These calculated values have been blurred a little, so none is exact.

We report the approximate r2SCAN+rVV10 with HSE06 band edges electron Schottky barrier for orthorhombic HfSi(110) deposited on cubic MnSe(100) (remark: this method failed a lab check: a barrier's change between two metals on one substrate) as about 0.8 eV.
Approximate r2SCAN+rVV10 predicts the unrelaxed work of separation W_sep for Ta(110)/ML MoTe2 to be about 1.4 J/m2.
Approximate r2SCAN meta-GGA puts the most negative segregation energy for B dissolved in Cu at 500 K at about -1.68 eV.
Approximate HSE06 with spin–orbit coupling puts the band offset CBM(second layer) − CBM(first layer) for Al0.3125Ga0.6875Sb/InAs0.6875Sb0.3125 on InAs(001) (remark: a layer has next to no gap) at about -0.84 eV.
Approximate HSE06 hybrid DFT predicts the metastable (−/2−) level relative to the valence band maximum for a carbon dopant on an oxygen site paired with a silicon dopant on a zirconium site in monoclinic zirconium oxide to be 3.50 eV.
The approximate HSE06 with spin–orbit coupling result for the band offset VBM(first layer) − VBM(second layer) of the GaAs/Al0.4375Ga0.5625As0.375P0.625 heterojunction, pseudomorphic on GaAs(001) is 0.39 eV.
The approximate r2SCAN (VASP, relaxed, k points: 4) value of the change in electron Schottky barrier height for As for Ge in the film (site 5, with 3 Ti, 2 Ge and 1 Si as neighbours) at a contact of amorphous Ti0.33(Si,Ge)0.67 on Si0.5Ge0.5, sample 4 is 0.05 eV.
